# A fitted model's guesses (not simulated directly)

1. MgAl3GeN5 [Pc, #7], Ge monovacancy (V(Ge)), at the allowed chemical potentials that minimize its formation energy: ML-r²SCAN with HSE06 band edges (remark: further charges may be stable) defect formation energy E^f for a mid-gap Fermi level 7.83 eV
2. half-Heusler ZrCoBi, Pb on the Bi site (Pb(Bi)), at the allowed chemical potentials that minimize its formation energy: ML-r²SCAN with HSE06 band edges (remark: further charges may be stable) defect formation energy E^f for a mid-gap Fermi level -0.11 eV
3. Ca3Ge2O7 [I4/mmm, #139], Rh on the Ge site (Rh(Ge)): an ML model of the study of a defect (r²SCAN, against HSE06's band edges) (remark: further charges may be stable) defect formation energy at mid-gap under the most favorable growth conditions -0.17 eV
4. Al2Te2S [R-3m, #166], antisite S on the Te sublattice (S(Te)), at the allowed chemical potentials that minimize its formation energy: ML-r²SCAN+rVV10 with HSE06 band edges (remark: further charges may be stable) defect formation energy E^f for a mid-gap Fermi level 0.12 eV
5. Ba7SrTi8O24 [I4mm, #107], Al on the Ti site (Al(Ti)): an ML model of the study of a defect (r²SCAN, against HSE06's band edges) (remark: further charges may be stable) defect formation energy at mid-gap under the most favorable growth conditions 0.14 eV
6. Bi2O2(SO4) [C2/c, #15], F on the O site (F(O)), at the allowed chemical potentials that minimize its formation energy: ML-r²SCAN with HSE06 band edges (remark: further charges may be stable) defect formation energy E^f for a mid-gap Fermi level 0.05 eV
7. BAlAs2 [R3m, #160], antisite As on the Al sublattice (As(Al)), at the allowed chemical potentials that minimize its formation energy: ML-r²SCAN+rVV10 with HSE06 band edges (remark: further charges may be stable) defect formation energy E^f for a mid-gap Fermi level 1.96 eV
8. BiOF [P4/nmm], Bi vacancy, in the growth that favours it most: ML-r²SCAN+rVV10 with HSE06 band edges (remark: further charges may be stable) defect formation energy E^f for a mid-gap Fermi level 1.72 eV